Surrogate-model predictions

Zr(0001)/Sr₂TiO₄(001) by surrogate r2SCAN+rVV10 (remark: this method failed a lab check: work of separation) -> work of separation 1.78 J/m²